{"formula": "Bi", "sg": "#166", "case": "dilute-limit Ga incorporation", "xc": "ML-r²SCAN+rVV10", "dissolution energy from the elemental solute [eV]": 0.59}
{"formula": "Ba3 O6 V1", "sg": "#36", "case": "neutral O vacancy defect, oxygen-rich environment", "xc": "ML-r²SCAN+U", "defect formation energy [eV]": -0.13}
{"formula": "stack of two AgSe₂Br monolayers", "xc": "ML-r²SCAN+rVV10", "remark": "this method failed a lab check", "work of adhesion [J m⁻²]": 0.287}
{"formula": "MgTe", "sg": "P63/mmc", "case": "F on Te's site", "xc": "an ML model of the study of a defect (r²SCAN+rVV10, against HSE06's band edges)", "remark": "further charges may be stable", "ΔE_f of the defect at midgap under optimal growth conditions for its formation [eV]": 0.85}
{"formula": "77.3SiO₂-15.3B₂O₃-7.4La₂O₃ glass (mol%)", "xc": "ML-r2SCAN", "remark": "a learned potential made the glass", "DC dielectric constant": 5.63}
{"formula": "Cr deposited on Ge(001)", "xc": "ML-r2SCAN", "interfacial energy [J m⁻²]": 1.49}
{"formula": "Ga1 In2 Sr1(210) surface", "sg": "#123", "xc": "ML-r²SCAN+rVV10", "surface formation energy [J m⁻²]": 0.68}
{"formula": "Br3 Cd1 Cl1 Cs2", "sg": "#71", "xc": "ML-r²SCAN+rVV10", "bulk modulus [GPa]": 20.6}
{"formula": "Al4 Co2 O12 Zn3", "sg": "#12", "xc": "ML-r²SCAN+U", "shear modulus [GPa]": 101}
{"formula": "81SiO₂-10.1Al₂O₃-8.9B₂O₃ glass (mol%)", "xc": "ML-r²SCAN+rVV10", "remark": "a learned potential made the glass", "Young's modulus (Y) [GPa]": 63}
{"formula": "Zn₀.₆₂₅Cd₀.₃₇₅Se₀.₅Te₀.₅/GaSb interface on a (001) GaSb substrate", "xc": "ML-HSE06 + spin-orbit coupling", "remark": "this method failed a lab check", "barrier height for holes going from the first layer to the second layer [eV]": -0.98}
{"formula": "C3 Cr2 N6", "sg": "#167", "xc": "ML-r²SCAN, averaged at 300 K, over all directions", "avg. m_h* [m_0]": 2.10}
{"formula": "Al4GeSe7", "sg": "Pc", "case": "Ga on Ge's site", "xc": "ML-r²SCAN+rVV10 with HSE06 band edges", "remark": "further charges may be stable", "ε(0/-1) − E_v [eV]": 1.37}
{"formula": "Fe1 K2 O8 Rb1 V2", "sg": "#147", "xc": "ML-r²SCAN+U", "remark": "without LO-TO splitting", "highest Γ-point phonon frequency [1/cm]": 958}
{"formula": "Ca1 Cu1 F8 Zn2", "sg": "#2", "xc": "ML-r2SCAN", "remark": "without LO-TO splitting", "highest Γ-point phonon frequency [1/cm]": 530}
{"formula": "Hf2 O6 W1", "sg": "#12", "xc": "ML-HSE06", "predicted band-gap energy [eV]": 1.33}
{"formula": "Fe2CuAgO8", "sg": "I4/mmm", "xc": "ML-r2SCAN", "predicted band-gap energy [eV]": 0.00}
{"formula": "C1 Ca1 O3(001) surface", "sg": "#15", "case": "from the bulk band edges", "xc": "ML-r²SCAN+rVV10", "VBM depth below vacuum [eV]": 6.74}
{"formula": "monolayer GaTe on Co(10-10)", "xc": "ML-r²SCAN+rVV10", "ideal work of separation (unrelaxed) [J m⁻²]": 1.02}
{"formula": "C₈H₉F₈N₄CdAs", "sg": "#129", "xc": "ML-r²SCAN+rVV10", "average electron effective mass [m_0]": 3.5}
{"formula": "Hg2TeS", "sg": "P-4m2", "case": "(112) surface", "xc": "ML-r²SCAN+rVV10", "surface formation energy [J m⁻²]": 0.27}
{"formula": "Ge1 Li2 O3", "sg": "#36", "case": "Cl-for-O substitution, at the defect's most favorable μ limit", "xc": "ML-r²SCAN with HSE06 band edges", "remark": "further charges may be stable", "midgap formation energy [eV]": 1.16}
{"formula": "NaBrCl2", "sg": "R-3m", "xc": "ML-r²SCAN+rVV10", "predicted band-gap energy [eV]": 2.16}
{"formula": "Al₀.₇₃Si₀.₂₇O₁.₄₀₁N₀.₁₅₆ glass", "xc": "ML-HSE06", "remark": "a learned potential made the glass", "predicted band gap E_g including band-tail states [eV]": 4.66}